Estimates for ideal, clean interfaces

NaCl-type PaN(100) on cubic GaP(100) by ML-predicted r²SCAN+rVV10 (remark: this method failed a lab check: work of separation) → separation work 1.9 J/m2
monoclinic Ni5Ge3(100) on cubic ScSb(100) by ML-predicted r²SCAN+rVV10 → separation work 2 J/m2
P4/mmm PdHg(101) on P3221 SiO2(10-10) by ML-predicted r²SCAN+rVV10 (remark: this method failed a lab check: work of separation) → separation work 1.3 J/m2
Zr(0001)–N-terminated TaN(0001) (tungsten carbide type) interface by ML-predicted r²SCAN+rVV10 (remark: this method has passed no lab check, and failed one on pairs that react) → ideal work of separation (W_sep) 6.9 J/m2
cubic LaPt2(110) on hexagonal LiO(10-12) by ML-predicted r²SCAN+rVV10 (remark: this method failed a lab check: work of separation) → separation work 3.6 J/m2
CuAu(101)–Ti-terminated 211 MAX-type Ti2AlC(0001) interface by ML-predicted r²SCAN+rVV10 (remark: this method has passed no lab check, and failed one on pairs that react) → ideal work of separation (W_sep) 4 J/m2
orthorhombic Pt2Ge3(001) on tetragonal TiGa3(112) by ML-predicted r²SCAN+rVV10 → separation work 2.3 J/m2
Cu(111)–TiSi2(010) (C49 type) interface by ML-predicted r²SCAN+rVV10 (remark: this method has passed no lab check, and failed one on pairs that react) → ideal work of separation (W_sep) 3.1 J/m2